Q: What does ML-r2SCAN+rVV10 give for Mg5Se4 (R-3m)?
A: The K_0 is 47.9 GPa.

Task: estimate the ML-r2SCAN+rVV10 result for RaCa2Sb2 (P-3m1).
Answer: predicted bandgap 1.63 eV

Q: What does ML-r2SCAN meta-GGA give for V6OBi5 (P-62m)?
A: The electron-phonon resistivity at 300 K is 102 μΩ·cm.

Task: estimate the ML-r2SCAN+rVV10 with HSE06 band edges result for yttrium tetraboride (100) on a VFeSb(110) substrate (remark: this method failed a lab check).
Answer: E_c − E_F at the interface 0.63 eV

Q: What does ML-r2SCAN+U give for Ni2TlO4 (Imma)?
A: The predicted bandgap is 0.00 eV.

Q: What does ML-HSE06 hybrid DFT give for an Al_Sn center in CdSnF6 (R-3) (remark: further charges may be stable)?
A: The acceptor level (0/-) above E_v is 1.66 eV.

Task: estimate the ML-RPBE result for an Y3Fe4In(10-14) slab (R-3m).
Answer: adsorption energy of CO calculated with the RPBE functional -2.21 eV

Task: estimate the ML-r2SCAN+rVV10 result for Cs2RbNa2Li4Br9 (P2/c).
Answer: electron band mass 0.38 m0

Q: What does ML-r2SCAN meta-GGA give for the (001) surface of Er3Mg3GaNiAg6 (P21/m)?
A: The WF is 3.75 eV.

Task: estimate the ML-r2SCAN meta-GGA result for LaY3Hf4Zn4Ga4 (C2/m).
Answer: modulus of rigidity (G) 49.0 GPa

Task: estimate the ML-r2SCAN+rVV10 result for melt-quenched amorphous Ge0.46Sb0.1Te0.17Se0.27 (remark: a learned potential made the glass).
Answer: formation energy -0.01 eV per atom

Task: estimate the ML-r2SCAN+rVV10 result for SnI2 (P63mc) (at 300 K).
Answer: κ_lat without phonon-isotope scattering 0.84 W/m-K

Task: estimate the ML-r2SCAN with HSE06 band edges result for a H_i center in Zn3TeS2 (Cc) (growth conditions most conducive to defect formation) (remark: further charges may be stable).
Answer: formation energy with the Fermi level at midgap 2.06 eV

Task: estimate the ML-HSE06+SOC result for an InxGa1−xAs (x = 0.0625)/GaAs1−xSbx (x = 0.9375) heterostructure, coherently strained to (001)-oriented In0.125Al0.875As (remark: this method failed a lab check).
Answer: conduction band offset (GaAs0.0625Sb0.9375 relative to In0.0625Ga0.9375As) 0.40 eV

Task: estimate the ML-r2SCAN with HSE06 band edges result for a film of Zr2Rh on InAlP2(001) (remark: this method failed a lab check).
Answer: E_c − E_F at the interface 0.93 eV

Task: estimate the ML-r2SCAN meta-GGA result for a-HfO2 covered by crystalline PtTiC2 (remark: a learned potential made the glass; this method failed a lab check).
Answer: WF_eff 4.64 eV